Approximate values: calculated results with some random noise added.

Estimated segregation energy from bulk Si for substitutional Pb on the Si site at the GaP/Si(001) interface (areal density 1.69 × 10¹⁴ cm⁻²) (approximate r2SCAN): -0.1 eV.
Applied to diffusion of germanium-site phosphorus via germanium vacancies in germanium (2- charge state, unpaired electrons: 1) (remark: At the lowest form or the saddle a carrier is only weakly bound, and spreads over much of the supercell), approximate r2SCAN gives the barrier to long-range migration in three dimensions as 0.50 eV.
Approximate r2SCAN | a crystalline WC gate electrode on a-Al2O3, interfacial oxygen 4.5 nm⁻² (remark: a learned potential made the glass) | unrelaxed work of separation | 2.67 J m-2
Evaluating the conduction band discontinuity ΔEc (positive if higher in HfNBr) for a bilayer with HfNBr on top of BiTeCl with approximate r²SCAN+rVV10 with HSE06 band edges gives 1.54 eV.
According to approximate r2SCAN, the pairing energy (B(Si)[0] + Ga(Si)[1-] -> (B(Si)-Ga(Si))[1-], positive if bound) for a boron–gallium defect pair (B(Si)–Ga(Si)) in quartz (silicon(IV) oxide) (P3_221, no. 154) equals about 0.65 eV.
Approximate r2SCAN puts the upper bound on the 3D migration barrier for migration of the cobalt interstitial in hexagonal lanthanum(III) oxide (neutral charge state, unpaired electrons: 1) at about 1.3 eV.
Density functional theory with approximate r2SCAN puts the Gibbs free energy of grain boundary segregation for Cu dissolved in Ru at 700 K at -0.6 eV.
Note that the approximate HSE06 with spin–orbit coupling conduction band discontinuity ΔEc (positive if higher in In0.0625Ga0.9375As) for the InxAl1−xP (x = 0.375)/InxGa1−xAs (x = 0.0625) interface, coherently strained to (001)-oriented GaAs0.375P0.625 is about 0.07 eV.
For the valence band discontinuity ΔEv (positive if higher in WTeS) of a bilayer with PtTeS on top of WTeS (remark: this method failed a lab check: barrier for holes), approximate r²SCAN+rVV10 with HSE06 band edges yields 0.6 eV.
Next is the Ru (11-22) GB with interstitial O (site 1) and two Ru vacancies (loose and tight sites), where approximate r²SCAN (VASP, on a learned potential's structure, cutoff ev: 450, mesh ang: 32, semicore: True) puts the energy of segregation per defect at about -1.1 eV.
Q: What is the approximate HSE06 relative energy (Ge site in the 2nd Ge atomic layer vs. main interface site) for Cu as an interstitial at the interface of Ge on Si(001) (1.69×10¹⁴ per cm²) (remark: another sort of site lies lower)? A: about -0.17 eV.
Result for a barium–silicon defect pair (Ba(Hf)–Si(Hf)) in monoclinic hafnium dioxide (P2_1/c, no. 14) (remark: the host may rearrange around Ba_Hf–Si_Hf(+1); a lower state of Ba_Hf–Si_Hf(+1) may be missing; the host may rearrange around Ba_Hf(+1); a lower state of Ba_Hf(+1) may be missing), approximate HSE06 level, pairing energy (Ba(Hf)[1+] + Si(Hf)[0] -> (Ba(Hf)-Si(Hf))[1+], positive if bound): 2.12 eV.
Based on approximate r2SCAN, the relative energy of the most stable configuration found at 4.4 Å separation (q = -1, closest pair set to zero) for Mg on Si's site next to P on C's site in 4H-SiC (P63mc) is estimated at about 0.30 eV.
For the barrier to long-range migration in three dimensions of Pd migration by the interstitial mechanism in BN (F-43m, zinc-blende, charge 0), approximate r2SCAN yields about 2.3 eV.
